Estimated by a model fitted to DFT

Fe$_3$Si(100) covered by BaMoO$_3$(100) | ML-r2SCAN+rVV10 | work of separation 4.6 J/m^2
NiAl(110) covered by Pd$_{13}$Te$_3$(111) | ML-r2SCAN+rVV10 | work of separation 3.2 J/m^2
Cu$_3$Al(100) covered by RuO$_2$(100) | ML-r2SCAN+rVV10 | work of separation 2.6 J/m^2
BaSnO$_3$(110) covered by KZnF$_3$(100) | ML-r2SCAN+rVV10 | work of separation 1.6 J/m^2
W$_2$C(101) covered by RuO$_2$(100) | ML-r2SCAN+rVV10 | work of separation 4.2 J/m^2
TaB(010) covered by MgCu$_2$(110) | ML-r2SCAN+rVV10 | work of separation 4.3 J/m^2
BeAl$_2$O$_4$(100) (olivine type)/RuAl(110) interface | ML-r2SCAN+rVV10 (remark: this method failed a lab check: a work of adhesion's change between two substrates) | work of separation 1.5 J/m^2
Fd-3m Bi2Ru2O7(110) on I4/mcm Nb5Ge3(110) | ML-r2SCAN+rVV10 | work of separation 4.2 J/m^2
Pd$_7$Se$_4$(010) covered by TaIr$_3$(100) | ML-r2SCAN+rVV10 | work of separation 3.6 J/m^2
LaRu$_2$(111) covered by TaRu(101) | ML-r2SCAN+rVV10 | work of separation 3.3 J/m^2
Fddd TiGe2(010) on P-6m2 TaN(11-20) | ML-r2SCAN+rVV10 | work of separation 2.9 J/m^2
Sr$_3$SiO(100) covered by Nb$_3$Se$_4$(10$\bar{1}$0) | ML-r2SCAN+rVV10 (remark: this method failed a lab check: work of separation) | work of separation 1.2 J/m^2
Mo(100) covered by YPd$_3$(111) | ML-r2SCAN+rVV10 | work of separation 3.5 J/m^2
InTe(100) covered by SrTl(110) | ML-r2SCAN+rVV10 | work of separation 1.1 J/m^2
YScO$_3$(100) covered by Pd(100) | ML-r2SCAN+rVV10 (remark: this method failed a lab check: work of separation) | work of separation 1.7 J/m^2
SnF$_4$(001) covered by GaAs(100) | ML-r2SCAN+rVV10 | work of separation 1 J/m^2
Si(110) covered by CaP(10$\bar{1}$0) | ML-r2SCAN+rVV10 | work of separation 2 J/m^2
Ti$_2$AlN(0001) covered by Ta$_2$AlC(0001) | ML-r2SCAN+rVV10 | work of separation 6.2 J/m^2
P-6m2 MoC(11-20) on Fm-3m LiI(111) | ML-r2SCAN+rVV10 (remark: this method failed a lab check: work of separation) | work of separation 0.9 J/m^2
R-3m PtCoO2(01-12) on I-42d CdSnP2(100) | ML-r2SCAN+rVV10 (remark: this method failed a lab check: work of separation) | work of separation 1.3 J/m^2
Ca$_4$As$_2$O(001) covered by Tb(0001) | ML-r2SCAN+rVV10 (remark: this method failed a lab check: work of separation) | work of separation 1.2 J/m^2
Ba$_3$In$_2$O$_6$(001) covered by LaAsTe(101) | ML-r2SCAN+rVV10 | work of separation 0.9 J/m^2
Ba$_5$Nb$_4$O$_{15}$(0001) covered by Ba$_3$As$_2$O$_8$(0001) | ML-r2SCAN+rVV10 | work of separation 1.5 J/m^2
Fm-3m ThP(100) on Pa-3 PdAs2(100) | ML-r2SCAN+rVV10 | work of separation 1.8 J/m^2